Estimates, from a fitted model

Columns: ML-estimated elastic constant C12 [GPa]; ML-estimated characteristic Debye temperature [kelvin]; ML-estimated Knoop hardness [GPa]; ML-estimated highest optical phonon frequency [cm-1]; ML-estimated T_m [K]
Os0.3Re0.7: 264 430 7.3 177 3100
Tb6Sc3Ta5O26: 101 440 8.1 845 2300
CaPd₁.₆Pt₀.₄Sn: 78 220 3.03 213 1500
AgRbCl₂: 19.0 160 0.198 177 710
Mg1.75Sr0.25Si: 21.3 510 5.1 302 1300
Cu0.6Fe0.4: 117 360 2.55 282 1200
Mo5Re24 (I-43m): 263 340 8.0 197 2800
Bi₂Cd: 31.7 110 0.76 107 460
Bi₂TeF₄: 30.0 190 1.40 381 900
CuNbLiF₈: 17.0 310 2.72 794 790
In₀.₀₅₆₆Fe₀.₈₈₆₄O (No. 225): 123 460 5.8 514 1600
Mn₂ScSrP₃: 36.1 360 5.0 363 1600
Be1.4Zn0.6SiO4: 135 760 12.1 1116 1800
Fe0.9Mn0.1: 104 440 3.36 311 1600
Cu₀.₀₅Cr₀.₉₅: 93 590 6.4 344 1800
Cr₀.₇₁Ru₀.₂₉ (No. 223): 132 480 6.9 315 1800